# Neural-network predictions (not calculations)

ML-DFT (r2SCAN) run on AlN4Y (Pbam) finished: single-crystal elastic constant C11 = 317 GPa
ML-DFT (r2SCAN) run on Cu2Sc2Zn15 (P2/c) finished: absorptive part of the interband relative permittivity at 1.5 eV = 22.1